Estimates, from a fitted model

monoclinic PdF5 (P21/c, No. 14)? ML-estimated formation enthalpy is -1.14 eV atom⁻¹. MgNbN2? ML-estimated formation enthalpy is -1.41 eV atom⁻¹. LaSn2 (I41/amd)? ML-estimated formation enthalpy is -0.76 eV atom⁻¹. WPdO4? ML-estimated formation enthalpy is -1.64 eV atom⁻¹. Ti4N3O? ML-estimated formation enthalpy is -2.07 eV atom⁻¹. Cu2AgAsS5? ML-estimated formation enthalpy is -0.16 eV atom⁻¹. orthorhombic HClO3 (P212121, No. 19)? ML-estimated formation enthalpy is -0.29 eV atom⁻¹. V2AlN? ML-estimated formation enthalpy is -0.94 eV atom⁻¹. SrCo6? ML-estimated formation enthalpy is 0.04 eV atom⁻¹. YbLu2I6Cl3? ML-estimated formation enthalpy is -1.97 eV atom⁻¹. Cr4InAgO8? ML-estimated formation enthalpy is -2.06 eV atom⁻¹. KIBr2? ML-estimated formation enthalpy is -1.09 eV atom⁻¹. Er5S3? ML-estimated formation enthalpy is -1.96 eV atom⁻¹. Se8O? ML-estimated formation enthalpy is -0.05 eV atom⁻¹. lutetium monoxide (LuO)? ML-estimated formation enthalpy is -2.89 eV atom⁻¹. Sr3ZnSn2S8? ML-estimated formation enthalpy is -1.43 eV atom⁻¹.